{"compound": "interface of In₀.₄₃₇₅Ga₀.₅₆₂₅P with Zn₀.₁₈₇₅Mg₀.₈₁₂₅S, (001) orientation, at the in-plane lattice constant of Si₀.₇₅Ge₀.₂₅", "method": "ML-HSE06 + spin-orbit coupling", "remark": "this method failed a lab check", "conduction band offset (Zn₀.₁₈₇₅Mg₀.₈₁₂₅S relative to In₀.₄₃₇₅Ga₀.₅₆₂₅P) [eV]": 0.24}